Surrogate-model predictions

formula; case; functional; migration barrier [eV]
4H-silicon carbide; v_C-mediated Ta_C diffusion, singly negative; surrogate r2SCAN meta-GGA; 4.66
ZnTe (zinc telluride); interstitial Fe diffusion, singly positive; ML-predicted r2SCAN meta-GGA; 0.39
anatase titania; interstitial Sn diffusion, doubly positive; ML-estimated r2SCAN meta-GGA; 1.19
tetragonal zirconium oxide; interstitial Al diffusion, triply positive; ML-predicted HSE06 hybrid DFT; 2.13